According to ML-r²SCAN, TiTa14Cr (space group Cmmm) has a product of resistivity and electron mean free path along the most favourable axis of 5.3 ×10⁻¹⁶ Ω m².

At the ML-r²SCAN level, Sc₂TiS₅ (space group Pnma, orthorhombic) shows an estimated smallest direct gap of 0.9 eV.

At the ML-r²SCAN level, NdCrSSe₂ (space group C2/m, monoclinic) (T = 300 K) shows a κ_L along c of 4 W/(m·K).

At the ML-r²SCAN+rVV10 level, amorphous In48Ge23Hf20Sn9 oxide (remark: a learned potential made the glass) shows an average cation coordination of 5.6.

According to ML-r²SCAN, Y₂NiPtC (space group Imm2, orthorhombic) has a phonon free energy at 200 K of 17 meV/atom.

At the ML-r²SCAN level, MnCo5Ir4 (space group C2) shows a highest magnetic moment on any atom of 3.5 μ_B.

According to ML-r²SCAN, TiPtPd2 (space group P63mc) has an RMS Fermi velocity of 3.6 ×10⁵ m/s.

According to ML-HSE, C₇H₅F₂AuO₂ (space group P2₁2₁2₁, orthorhombic) has an estimated band gap with SOC of 4.2 eV.